| formula | symmetry | functional | remark | result |
|---|---|---|---|---|
| amorphous Fe68W20Co12 | - | ML-r²SCAN | a learned potential made the glass; the modulus is about 15% above a fully relaxed glass's | Young's modulus 169 GPa |
| Pnma PbCl2(100) on Pm-3m Po(110) | - | ML-r2SCAN+rVV10 | this method failed a lab check | work of separation (WoS) 0.38 J/m² |
| K2CeO3 | C2/c, #15 | ML-r²SCAN | - | enthalpy of formation -2.65 eV per atom |
| Hg4Li5Te | C2/m | ML-r2SCAN+rVV10, from the Fermi surface | - | ⟨ωp⟩ 4.34 eV |
| RbK3PO3N | P213, #198 | ML-r²SCAN | - | B0 31.8 GPa |
| chalcopyrite BeGeP2(101) surface | - | ML-r²SCAN | - | surface formation energy 1.24 J/m² |
| Sr2LaRhPb4 | P213 | ML-r²SCAN | - | modulus of rigidity (G) 19.9 GPa |
| Sr2O2(O2) | C2/m, #12 | ML-r²SCAN | - | modulus of rigidity (G) 35.3 GPa |